{"formula": "Al3Sr3Ge2SbO14", "sg": "P321, no. 150", "case": "point defect Zn_Sr, in the growth regime where the defect forms most readily", "xc": "ML-r2SCAN with HSE06 band edges", "remark": "further charges may be stable", "formation energy with the Fermi level at midgap [eV]": 1.64}
{"formula": "Al2La4O9", "sg": "P21/c, no. 14", "case": "point defect Si_Al, in the growth regime where the defect forms most readily", "xc": "ML-r2SCAN with HSE06 band edges", "remark": "further charges may be stable", "formation energy with the Fermi level at midgap [eV]": -1.35}